Q: What does ML-r2SCAN give for Ir$_{5}$Nb$_{2}$ (C2/m)?
A: The g(E$_{F}$) is 0.474 per eV per atom.

Task: estimate the ML-r2SCAN result for Ni$_{2}$ThSi$_{2}$ (I4/mmm).
Answer: g(E$_{F}$) 0.536 per eV per atom

Task: estimate the ML-r2SCAN result for Al$_{4}$Zn$_{4}$Ca$_{3}$ (Immm).
Answer: g(E$_{F}$) 0.415 per eV per atom

Task: estimate the ML-r2SCAN result for Pt$_{8}$Ce (R32).
Answer: g(E$_{F}$) 1.00 per eV per atom

Task: estimate the ML-r2SCAN result for Tm15Ni2Sn12Pd4 (P-3m1).
Answer: g(E$_{F}$) 0.383 per eV per atom

Q: What does ML-r2SCAN+rVV10 give for CuPdCaRa (P6$_{3}$mc)?
A: The g(E$_{F}$) is 0.512 per eV per atom.

Q: What does ML-r2SCAN give for Sn$_{4}$Pd$_{4}$Sc$_{3}$ (Immm)?
A: The g(E$_{F}$) is 0.540 per eV per atom.

Q: What does ML-r2SCAN give for Y$_{7}$Zr$_{21}$Te$_{3}$Pd (Cmcm)?
A: The g(E$_{F}$) is 0.93 per eV per atom.

Q: What does ML-r2SCAN give for AuCu$_{14}$Pd (Amm2)?
A: The g(E$_{F}$) is 0.299 per eV per atom.

Q: What does ML-r2SCAN give for Sr8Ir (P2/m)?
A: The g(E$_{F}$) is 0.74 per eV per atom.

Q: What does ML-r2SCAN give for Zr$_{18}$Ca$_{3}$BaN$_{16}$ (Cm)?
A: The g(E$_{F}$) is 0.343 per eV per atom.

Q: What does ML-r2SCAN give for Mg2VNi2Pt2 (I4/mmm)?
A: The g(E$_{F}$) is 0.559 per eV per atom.

Task: estimate the ML-r2SCAN result for Ir$_{3}$Cr$_{2}$Mg (P4/mmm).
Answer: g(E$_{F}$) 0.706 per eV per atom

Q: What does ML-r2SCAN give for TaCo4Al3 (I4/mmm)?
A: The g(E$_{F}$) is 0.252 per eV per atom.

Task: estimate the ML-r2SCAN result for GeRuIn$_{5}$ (P4/mmm).
Answer: g(E$_{F}$) 0.410 per eV per atom

Q: What does ML-r2SCAN give for Cu$_{2}$La (P1)?
A: The g(E$_{F}$) is 0.639 per eV per atom.

Q: What does ML-r2SCAN+rVV10 give for AuIr$_{16}$Mg$_{7}$Ba$_{16}$ (Cm)?
A: The g(E$_{F}$) is 0.456 per eV per atom.

Task: estimate the ML-r2SCAN result for Zn$_{2}$PtY (I$\bar{4}$m2).
Answer: g(E$_{F}$) 0.414 per eV per atom

Q: What does ML-r2SCAN give for Rh$_{6}$PtMo$_{2}$ (C2/m)?
A: The g(E$_{F}$) is 0.94 per eV per atom.

Q: What does ML-r2SCAN give for Au$_{3}$Pd$_{4}$Zn$_{5}$Sc$_{6}$Hf (Pmc2$_{1}$)?
A: The g(E$_{F}$) is 0.589 per eV per atom.

Task: estimate the ML-r2SCAN result for Ga$_{7}$CuMg$_{2}$ (P4mm).
Answer: g(E$_{F}$) 0.237 per eV per atom

Q: What does ML-r2SCAN give for CoMnTa$_{2}$N (P6$_{3}$/mmc)?
A: The g(E$_{F}$) is 0.565 per eV per atom.

Task: estimate the ML-r2SCAN result for PLi2 (Fd-3m).
Answer: g(E$_{F}$) 0.231 per eV per atom

Q: What does ML-r2SCAN give for MoTa$_{6}$ (R$\bar{3}$)?
A: The g(E$_{F}$) is 1.07 per eV per atom.